Surrogate-model predictions for materials that may not exist (not simulated directly):

At the ML-HSE06+SOC level, ZnO/AlₓGa₁₋ₓN (x = 0.25) on GaN(0001) (remark: this method failed a lab check) shows a barrier height for holes going from the first layer to the second layer of 0.3 eV. According to ML-HSE06+SOC, In0.8125Al0.1875P/In0.9375Al0.0625As0.8125Sb0.1875 on GaAs0.4375Sb0.5625(001) (remark: this method failed a lab check) has a barrier height for holes going from the first layer to the second layer of -0.8 eV.